Rough figures, taken from calculations and perturbed at random

diamond-cubic Ge, vacancy-mediated B diffusion on the Ge sublattice, charge state -2, unpaired electrons: 1 | approximate r²SCAN (remark: The search reached its limit of time before it had tried every likely hop, so a lower path is likelier than usual; At the lowest form or the saddle a carrier is only weakly bound, and spreads over much of the supercell) | 3D migration energy barrier E_m: 2.56 eV
4H-SiC, vacancy-mediated Sn diffusion on the Si sublattice, charge state -2, unpaired electrons: 2 | approximate r²SCAN | E_mig within the (0 0 1) plane: 3.12 eV